Machine-learning estimates, not calculations

crystal & theory & remark & interfacial work of separation [J/m²] \\
\hline
P4/mmm SrNb4O6(001) on R-3m PdCoO2(01-12) & ML-predicted r²SCAN+rVV10 & - & 1.82 \\
HfO2 (001) (P42/nmc)/K3OI (110) (Pm-3m) & ML-predicted r²SCAN+rVV10 & - & 0.36 \\
YScO3 (100) (Pnma)/CoF2 (100) (P42/mnm) & ML-predicted r²SCAN+rVV10 & - & 1.74 \\
C2/m AlNbO4(001) on Fm-3m GeTe(111) & ML-predicted r²SCAN+rVV10 & - & 0.35 \\
Au (111)/Sc-ended aluminium diboride-structured ScB2 (0001) interface & ML-predicted r²SCAN+rVV10 & this method has passed no lab check, and failed one on pairs that react & 3.41 \\
Mo3Si (110) (Pm-3n)/ZnAl2S4 (110) (Fd-3m) & ML-predicted r²SCAN+rVV10 & this method failed a lab check: work of separation & 2.54 \\
P6422 TaSi2(10-10) on F-43m GaP(110) & ML-predicted r²SCAN+rVV10 & this method failed a lab check: work of separation & 1.97 \\
ZnO (10-10) (P63mc)/Nb2O5 (111) (C2/c) & ML-predicted r²SCAN+rVV10 & - & 1.08 \\
NiAs (10-11) (P63/mmc)/TiSi2 (111) (Fddd) & ML-predicted r²SCAN+rVV10 & - & 2.68 \\
AgMg (110)/HfO2 (001) (tetragonal zirconia type) interface & ML-predicted r²SCAN+rVV10 & this method failed a lab check: a work of adhesion's change between two substrates & 1.05 \\
LaTe (100) (Fm-3m)/NiSi (001) (Pnma) & ML-predicted r²SCAN+rVV10 & - & 1.7 \\
Sr3BiN (110) (Pm-3m)/SrZn2P2 (0001) (P-3m1) & ML-predicted r²SCAN+rVV10 & - & 1.17 \\